This document contains no calculations or measurements, only machine-learned estimates of what each named method would give. Some random noise has been added.

Going by ML-estimated HSE06, the binding energy of the complex (energy cost of separating the pair) for neutral defects for an interstitial Cu atom adjacent to an interstitial S atom in zinc(II) selenide should be about 2.15 eV.
In this work, the pair binding energy (energy of the isolated neutral defects minus that of the neutral pair) for a single nickel adatom trapped at a vacancy left by a missing Te atom in MoTe₂ monolayer at the ML-estimated HSE06 level is about 1.7 eV.
For a system consisting of F on As's site next to interstitial Nb in cubic BAs (F-43m), the ML-estimated HSE06 binding energy (neutral defects, energy cost of separating the pair) is about 3.1 eV.
Evaluating the binding energy (positive if they attract) (between neutral defects) for a Se substitutional on P paired with Nb in an interstitial position in GaP with ML-estimated HSE06 gives about 0.2 eV.
Modelling vanadium at an interstitial site paired with a tantalum-for-hafnium substitution in ferroelectric orthorhombic HfO<sub>2</sub> with ML-estimated HSE06, one finds that the association energy (neutral defects, energy released on pairing) is 1.3 eV.
Next is Bᵢ-Te_P in zinc-blende InP, where ML-estimated HSE06 puts the association energy (energy released on pairing) for neutral defects at about -0.1 eV.
We consider Ce-site P paired with Ce-site Li (PCe–LiCe) in fluorite ceria, for which the ML-estimated HSE06 pair binding energy (neutral defects, isolated defects minus complex) is 3.1 eV.
The table lists the ML-estimated HSE06 binding energy (positive if they attract) (between neutral defects) for a P–Hf defect pair (P$_{O}$–Hf$_{i}$) in cubic yttrium oxide (Ia-3) as about 4.6 eV.
The ML-estimated HSE06 prediction for the pairwise binding energy of MoSe₂ monolayer with bismuth at a site normally held by Se sitting right next to an adsorbed gold atom (remark: all defects neutral) is 0.40 eV.
When La at the Ga position paired with the N vacancy (La_Ga–V_N) in alpha-GaN is treated with ML-estimated HSE06, the binding energy (positive if they attract) (between neutral defects) is 1.5 eV.
In the case of Bi on O's site next to Sb on Ti's site in anatase TiO2 (I41/amd), the E_bind for neutral defects (positive means attraction) from ML-estimated HSE06 is about 2.34 eV.
[ML-estimated HSE06] The E_bind for neutral pair from neutral constituents (> 0 is attractive) for the vacancy–molybdenum complex (Va_{O}–Mo_{Hf}) in hafnium dioxide (Pca2_1) is 2.7 eV.
In ML-estimated HSE06, the Eb (neutral defects, > 0 is attractive) associated with a vacancy–Si defect pair (V_O–Si_O) in OZn is 1.62 eV.
Within the ML-estimated HSE06 approximation, the E_b (neutral defects, isolated defects minus complex) for a defect pair of a Be-for-Sc substitution and an As-for-O substitution in cubic scandium oxide takes the value 2.88 eV.
